At the ML-r2SCAN+rVV10 with HSE06 band edges level, a RbSmSe₂ (101̄4)/manganese phosphorus trisulfide (001) heterostructure (remark: 4f levels left out) shows a valence offset (film less substrate) of 1.83 eV.

At the ML-r2SCAN meta-GGA level, Sr3Si4P6 (P21/m) shows a bulk modulus of 57 GPa.